Estimated by a model fitted to DFT

Within ML-hybrid DFT (HSE06), C on Al's site next to interstitial Be in alpha-Al2O3 (space group R-3c) is found to have a pair binding energy for C$_\text{Al}^{+1}$ + Be$_\text{i}^{+2}$ → (C$_\text{Al}$-Be$_\text{i}$)$^{+3}$ (energy cost of separating the pair) of 0.74 eV.
Ca on Zn's site next to Sn on Zn's site in ZnTe (space group F-43m) was studied in ML-estimated hybrid DFT (HSE06), where its pair binding energy for n-type limit, E$_{F}$ = E$_{c}$ (energy cost of separating the pair) equals 0.11 eV.